Neural-network predictions for known or invented materials (not calculations)

1. ordered GeTe₀.₂₅Se₀.₇₅ (Pmn2₁): ML-r2SCAN+rVV10 energy of formation -0.11 eV/atom
2. non-crystalline 57.4Y₂O₃–27.8Al₂O₃–14.8HfO₂ (mol%): ML-r2SCAN+rVV10 (remark: a learned potential made the glass) Young's modulus 121 GPa
3. vanadium nickel boride (VNiB₃) (I4₁/amd), (1 0 1) surface: an ML model of the study of adsorption in HSE06 (starting from r2SCAN's structures) adsorption energy of O by HSE06 -0.69 eV
4. silver thulium sulfide (AgTmS₂) (R3̄m), (0001) surface: ML-r2SCAN+rVV10 (remark: 4f levels left out) ionization energy 4.87 eV
5. KLuMg6Se2S6 (P-3m1), S migration by the vacancy mechanism, charge: -2, path: the easiest: ML-r2SCAN on a learned potential's paths migration barrier 1.75 eV
6. PrTiC2 (Cmmm), (010) surface: ML-r2SCAN surface energy 1.28 J/m2
7. copper tantalum sulfide (Cu₃TaS₄) (P4̄3m), Va(S): ML-HSE06 (remark: further charges may be stable) transition level above valence band (0/-1) 2.68 eV
8. non-crystalline Sb₆₅Si₁₃Te₁₆S₆: ML-r2SCAN+rVV10 (remark: a learned potential made the glass) Young's modulus 29.4 GPa